Surrogate-model predictions

At the surrogate HSE level, P at the Hf position next to Si at the Hf position (PHf–SiHf) in ordered Hf0.5Zr0.5O2 [#7] (ordered arrangement of the alloy atoms) (remark: shallow levels aren't counted) shows a (3-/-) CTL above the VBM of 5.03 eV.
According to estimated HSE, Re at the Sn position next to the vanadium interstitial in α-OSn (remark: shallow levels aren't counted) has a (3+/4+) CTL above the VBM of 0.02 eV.